# ML estimates for known or invented materials (not simulated directly)

When monoclinic Ba12 Ca3 Se16 Sr1 [Cm, monoclinic] is calculated with ML-hybrid DFT (HSE06), the estimated band gap is 2.86 eV.
When P3H10C2Se2N4O3 [P21/c] is calculated with ML-hybrid DFT (HSE06), the estimated band gap is 3.91 eV.
When Mg2PdAlP4 [I-42m] is calculated with ML-hybrid DFT (HSE06), the estimated band gap is 0.00 eV.
We ran ML-hybrid DFT (HSE06) on monoclinic Mn2 O6 Sn1 Zn1 [C2/c, monoclinic] and found that its estimated band gap is 2.43 eV.
When orthorhombic Ga5 Sb3 Te3 [Pmm2, orthorhombic] is calculated with ML-DD-r2SCANH with spin-orbit coupling, the estimated band gap is 0.73 eV.
When tetragonal As1 Cd1 Cs1 [P4/nmm, tetragonal] is calculated with ML-G0W0 with spin-orbit coupling, the estimated band gap is 0.89 eV.
We ran ML-hybrid DFT (HSE06) on Rb2K2ZrPo4 [Pbcn] and found that its estimated band gap is 2.38 eV.
We ran ML-hybrid DFT (HSE06) on monoclinic I6 Pa1 Sr1 [C2/m, monoclinic] and found that its estimated band gap is 2.93 eV.
We ran ML-hybrid DFT (HSE06) on monoclinic As4 Mg3 Mn3 O16 [P2₁/c, monoclinic] and found that its estimated band gap is 3.57 eV.
When orthorhombic As2 O7 Sr2 [Pnma, orthorhombic] is calculated with ML-hybrid DFT (HSE06), the estimated band gap is 5.37 eV.
We ran ML-hybrid DFT (HSE06) on TlCuScTe3 [Cmcm] and found that its estimated band gap is 0.00 eV.
When hexagonal Cr1 Cs2 F8 Ga1 [P6̄2m, hexagonal] is calculated with ML-hybrid DFT (HSE06), the estimated band gap is 5.79 eV.
We ran ML-GW (G0W0 from r2SCAN) on monoclinic O14 Pd1 V4 W1 [Cc, monoclinic] and found that its estimated band gap is 1.94 eV.
When triclinic Ca2 Cu1 Ga1 S5 [P1̄, triclinic] is calculated with ML-hybrid DFT (HSE06), the estimated band gap is 0.92 eV.
We ran ML-hybrid DFT (HSE06) on CuAl₅S₈ thiospinel and found that its estimated band gap is 2.44 eV.
We ran ML-hybrid DFT (HSE06) on tetragonal Cs1 I3 K2 [P4̄m2, tetragonal] and found that its estimated band gap is 4.84 eV.
When C5H8N10 [P21] is calculated with ML-hybrid DFT (HSE06), the estimated band gap is 4.68 eV.
We ran ML-hybrid DFT (HSE06) on trigonal As2 Ba1 Ca1 Pd2 [P3̄m1, trigonal] and found that its estimated band gap is 0.00 eV.
We ran ML-hybrid DFT (HSE06) on Ca2YCo4Bi3Rh2 [C2] and found that its estimated band gap is 0.00 eV.
We ran ML-HSE06+D3 on tetragonal ordered Mg₀.₅Cd₀.₅Se [I4̄2d, tetragonal] and found that its estimated band gap is 2.59 eV.
We ran ML-hybrid DFT (HSE06) on hexagonal Ba4 Ga6 O12 Te1 [P6₃/mcm, hexagonal] and found that its estimated band gap is 2.81 eV.
When Sc4MgB4ON2 [R-3m] is calculated with ML-hybrid DFT (HSE06), the estimated band gap is 0.00 eV.
When tetragonal P7 Sb1 Si4 Sn2 [I4̄2m, tetragonal] is calculated with ML-GW (G0W0 from r2SCAN), the estimated band gap is 1.14 eV.
We ran ML-hybrid DFT (HSE06) on MgNbRuGa [F-43m] and found that its estimated band gap is 0.74 eV.
When monoclinic Al2 F2 O13 Si3 Sr3 Ti1 [Cc, monoclinic] is calculated with ML-hybrid DFT (HSE06), the estimated band gap is 5.13 eV.
When rhombohedral Co2 Fe1 O6 Os1 [R3, rhombohedral] is calculated with ML-hybrid DFT (HSE06), the estimated band gap is 1.37 eV.
We ran ML-hybrid DFT (HSE06) on monoclinic O26 Pb3 Th10 [P2/c, monoclinic] and found that its estimated band gap is 3.08 eV.
When monoclinic Li1 Ni1 Ti1 Zn3 [C2, monoclinic] is calculated with ML-hybrid DFT (HSE06), the estimated band gap is 0.00 eV.
When Ba3PbO4 [Pmn21] is calculated with ML-evGW0, the estimated band gap is 4.07 eV.
When orthorhombic Li3 O4 Pa1 [Fmmm, orthorhombic] is calculated with ML-hybrid DFT (HSE06), the estimated band gap is 4.98 eV.
When trigonal Au1 Cd1 Rb2 S5 [P3m1, trigonal] is calculated with ML-hybrid DFT (HSE06), the estimated band gap is 0.30 eV.
We ran ML-hybrid DFT (HSE06) on Y2MgAs2Te [P63/m] and found that its estimated band gap is 0.87 eV.